Machine-learning estimates, not calculations

crystal  space group  system  theory  result
α-SnO  P4/nmm  nearest-neighbor pair of a Co atom at an interstitial site and K in place of one Sn atom  estimated HSE06  binding energy (attraction positive) for K_Sn(-1) + Co_i(+2) → K_Sn–Co_i(+1) 0.63 eV
monoclinic HfO2  -  N at an interstitial site and one Cu atom in an interstitial position on neighbouring sites  ML-predicted HSE06  binding energy of the neutral pair 3.28 eV
wurtzite GaN  -  Na_i interstitial paired with a Na atom at an interstitial site  surrogate HSE06  pair binding energy (Na_i(+1) + Na_i(+1) → Na_i–Na_i(+2)) -0.31 eV
α-quartz GeO2  -  1NN complex of substitutional La on the Ge site with Si occupying one Ge site  ML-HSE06  binding energy of the complex formed via La_Ge(+1) + Si_Ge(0) → La_Ge–Si_Ge(+1) 0.56 eV
hexagonal BN  -  interstitial O atom complexed with an interstitial vanadium atom  ML-estimated HSE06  binding energy of the complex (positive = bound) for (Oᵢ-vanadiumᵢ)[0] formed from Oᵢ[-1] + vanadiumᵢ[+1] 3.71 eV
HfZrO4  Pc  single Na interstitial as a nearest neighbour of substitutional Br on the O site, an ordered alloy  estimated HSE06  equilibrium binding energy at the host's own trapped hole's level -0.24 eV
rhombohedral LaAlO3  -  Sc on Al's site next to interstitial Mn  estimated HSE06  binding energy (positive if they attract) (Sc_Al(0) + Mn_i(-1) → Sc_Al–Mn_i(-1)) 0.31 eV
baddeleyite (ZrO2)  -  W_Zr substitutional defect and substitutional Sc on the Zr site on neighbouring sites  ML-HSE06  energy lowering upon pairing, Sc_Zr(-1) + W_Zr(-1) → Sc_Zr–W_Zr(-2) -0.13 eV
bixbyite Y2O3  -  As_Y-Hf_Y pair  ML-estimated HSE06  neutral complex dissociation energy 1.32 eV
wurtzite ZnO  P63mc  nearest-neighbour configuration of one B atom in place of a host Zn atom and one Li atom in an interstitial position  ML-HSE06  charge-conserving binding energy for B_Zn(+1) + Li_i(+1) → B_Zn–Li_i(+2) -0.22 eV
tetragonal SrTiO3  -  Ge on the Ti sublattice and Ta substituting for Sr on neighbouring sites  ML-estimated HSE06  binding energy with pair and constituents neutral -0.06 eV
CaF2  Fm-3m  Na_Ca substitution beside Ge in place of one Ca atom  estimated HSE06  binding energy (positive if they attract) (between neutral defects) 3.68 eV
SiGe, ordered as zinc blende (the real alloy is random)  -  nearest-neighbor pair of a Sb atom occupying a Si site and In substituting for Ge  surrogate HSE06  association energy for In_Ge(-1) + Sb_Si(+1) → In_Ge–Sb_Si(0) 0.5 eV
α-Al2O3  -  germanium replacing an aluminum atom paired with a potassium atom at an interstitial site  ML-estimated HSE06  association energy for Ge_Al(+1) + K_i(+1) → Ge_Al–K_i(+2) -0.32 eV
zinc-blende GaAs  F-43m  nearest-neighbour pair of K at an interstitial site and As on the Ga sublattice  estimated HSE06  binding energy (Fermi level at the conduction band's bottom) 0.37 eV
wurtzite AlN  P63mc  extra, interstitial Al atom beside Mg on the Al site  surrogate HSE06  energy lowering upon pairing, Mg_Al(-1) + Al_i(+3) → Mg_Al–Al_i(+2) 2.82 eV